| Formula | Symmetry | System | Method | Remark | Result |
|---|---|---|---|---|---|
| BaF$_{2}$(110) [Fm$\bar{3}$m]/PbO$_{2}$(110) [I4/mmm] junction, lattice match 2 | - | - | ML-r²SCAN+rVV10 with HSE06 band edges | - | valence offset (film less substrate) -1.96 eV |
| Hf$_{2}$CdSiAs$_{2}$ | P$\bar{4}$m2 | - | ML-DFT (r2SCAN) | - | shear modulus 53 GPa |
| InAsP (37.5% P)–In$_{0.9375}$Al$_{0.0625}$As$_{0.5}$Sb$_{0.5}$ heterointerface on GaAs(001) | - | - | ML-HSE06 + spin-orbit coupling | this method failed a lab check | electron barrier from the first layer into the second 0.05 eV |
| VNb$_{2}$Ir$_{3}$B$_{3}$ | Pmma | (311) slab | ML-DFT (r2SCAN) | - | work function 4.69 eV |
| SrAg$_{5}$(0001) [P6/mmm]/CaPdF$_{6}$(01$\bar{1}$2) [R$\bar{3}$] Schottky contact | - | - | ML-r²SCAN+rVV10 with HSE06 band edges | this method failed a lab check | electron barrier 0.92 eV |
| LuHf$_{2}$N$_{2}$ | Immm | - | ML-hybrid DFT (HSE06) | - | predicted band gap 0.00 eV |
| InGaAs (93.75% In)–ZnCdS (43.75% Zn) heterointerface on Al$_{0.9375}$Ga$_{0.0625}$As(110) | - | - | ML-HSE06 + spin-orbit coupling | this method failed a lab check | electron barrier from the first layer into the second 0.31 eV |
| Ba$_{28}$Bi$_{13}$Sb$_{3}$Te$_{6}$Se$_{11}$ | P1 | neutral Te vacancy defect, Te-rich growth conditions | ML-r²SCAN+rVV10 | - | formation energy 4.01 eV |
| Lu$_{2}$Si$_{2}$O$_{7}$(110) [C2/m]/La$_{2}$Si$_{2}$O$_{7}$(001) [P2$_{1}$/c] junction | - | - | ML-r²SCAN+rVV10 with HSE06 band edges | - | valence offset (film less substrate) -0.11 eV |
| InGa$_{2}$Sb$_{3}$ | Cc | Mg substitutional on Ga | ML-hybrid DFT (HSE06) | further charges may be stable | transition level above valence band (0/-1) 0.01 eV |
| Al4B2O9 | Imm2 | temperature: 300 | ML-DFT (r2SCAN) | - | mean lattice thermal conductivity with one isotope of each element at 300 K by the Boltzmann equation in r2SCAN 28.6 W/(m K) |
| amorphous Mo62Zr38 oxide | - | - | ML-r²SCAN+rVV10 | a learned potential made the glass | density 4.98 g/cm³ |
| non-crystalline Cr-Co-Zr (34 at.% Co and 27 at.% Zr, balance Cr) | - | - | ML-DFT (r2SCAN) | a learned potential made the glass; the modulus is about 15% above a fully relaxed glass's | Young's modulus 102 GPa |
| SrIn$_{2}$Se$_{4}$ | P$\bar{1}$ | - | ML-hybrid DFT (HSE06) | - | predicted band gap 2.28 eV |
| AgHg$_{2}$AlSe$_{4}$ | I$\bar{4}$m2 | (112) slab | ML-DFT (r2SCAN) | - | ionization potential 5.74 eV |
| Sr3MgSi8O20 | P-1 | (211) surface | ML-DFT (r2SCAN) | - | ionization potential 6.31 eV |
| Tb$_{2}$Tc$_{3}$Zn | R$\bar{3}$m | (0001) slab | ML-RPBE | - | adsorption energy of N by RPBE -1.33 eV |
| AuMo$_{7}$ | Im$\bar{3}$m | (211) slab | ML-DFT (r2SCAN) | - | surface energy 2.84 J/m2 |
| GeMoSe$_{5}$ | R3m | - | ML-r²SCAN+rVV10 | - | bulk modulus 34.9 GPa |
| PbGeSe$_{2}$ | R3m | neutral Pb vacancy defect, Pb-rich growth conditions | ML-r²SCAN+rVV10 | - | formation energy 0.77 eV |
| TiAl(101) in contact with YOF(0001) | - | - | ML-r²SCAN+rVV10 | this method failed a lab check | work of separation 0.54 J/m² |
| zinc selenide | P6$_{3}$mc | antisite Se on the Zn sublattice | ML-DD-RSH-CAM | further charges may be stable | transition level above valence band (+1/0) 0.87 eV |
| Ba$_{2}$Ta$_{7}$MoO$_{16}$ | Cc | - | ML-DFT (r2SCAN) | - | shear modulus 89 GPa |
| In0.0625Ga0.9375As0.8125P0.1875/AlP0.625Sb0.375 on GaAs(001) | - | - | ML-HSE06 + spin-orbit coupling | this method failed a lab check | electron barrier from the first layer into the second -0.07 eV |
| Ba2AgPb2AsTe3 | P-6m2 | - | ML-r²SCAN+rVV10 | - | predicted band gap 0.66 eV |
| BeGaSiP$_{3}$ | C222 | (101) slab | ML-DFT (r2SCAN) | - | ionization potential 5.65 eV |
| GaBO$_{3}$(10$\bar{1}$1) [R$\bar{3}$c]/MoO$_{3}$(100) [Pnma] junction | - | - | ML-r²SCAN+rVV10 with HSE06 band edges | - | valence offset (film less substrate) 1.21 eV |
| Y(0001) on RuO2(100) (rutile structure) | - | - | ML-r²SCAN+rVV10 | this method failed a lab check | work of separation 5.68 J/m² |
| Zr$_{2}$Pd$_{4}$ZnAl | P$\bar{3}$m1 | (01$\bar{1}$2) slab | ML-DFT (r2SCAN) | - | work function 4.12 eV |
| β-AlGaO$_{3}$–β-(Al$_{0.75}$Ga$_{0.25}$)$_{2}$O$_{3}$ heterointerface on β-Al$_{0.5}$Ga$_{1.5}$O$_{3}$(001) | - | - | an ML model of a dielectric-dependent hybrid + spin-orbit coupling | this method failed a lab check | hole barrier from the first layer into the second 0.17 eV |
| Na$_{2}$Ca$_{2}$Cd$_{7}$Te$_{2}$Se$_{8}$ | Cmc2$_{1}$ | - | ML-r²SCAN+rVV10 | - | mean lattice thermal conductivity with one isotope of each element at 300 K by the Boltzmann equation in r2SCAN 1.10 W/(m K) |
| FrInTeAuBr$_{4}$ | P$\bar{1}$ | - | ML-r²SCAN+rVV10 | - | electron effective mass 1.07 m_e |